crystal  theory  specific interfacial energy [J/m2]
TiSi2/GaN(10-10) interface  ML-r2SCAN  1.19
PdSn on O-terminated diamond(110)  ML-r2SCAN  1.72
AuAl2/β-Ga2O3(010) interface  ML-r2SCAN  -0.96
HfB2/Si(100) interface  ML-r2SCAN  2.24
CrGe/AlN(10-10) interface  ML-r2SCAN  2.63
HfGa3 on CdZnTe2(001)  ML-r2SCAN  0.77
ScB2/BeTe(001) interface  ML-r2SCAN  0.80
La on AlGaSb2(001)  ML-r2SCAN  -3.19
TaV2/ZnTe(110) interface  ML-r2SCAN  0.79
La3Sn7/AlGaSb2(001) interface  ML-r2SCAN  -0.03
BeCu/GaP(110) interface  ML-r2SCAN  1.28
AuCu3/α-Ga2O3(11-20) interface  ML-r2SCAN  1.73
MgCu2/InP(100) interface  ML-r2SCAN  0.36
Ta2B/H-terminated diamond(111) interface  ML-r2SCAN  2.21
YB2/Si(110) interface  ML-r2SCAN  0.92
ZrZn2/BeTe(001) interface  ML-r2SCAN  0.38
MgGa2/β-Ga2O3(001) interface  ML-r2SCAN  -0.33
Hf5Si3 on diamond(110)  ML-r2SCAN  3.59
Hf3Rh5 on AlGaSb2(001)  ML-r2SCAN  0.62
Na/AlSb(001) interface  ML-r2SCAN  -1.02
CaAl2/Si(100) interface, with segregated O  ML-r2SCAN  -0.55
MgRh/AlGaN2(10-10) interface  ML-r2SCAN  1.49
ScB12 on AlGaSb2(110)  ML-r2SCAN  1.32
CrB2/GaN(10-10) interface  ML-r2SCAN  2.28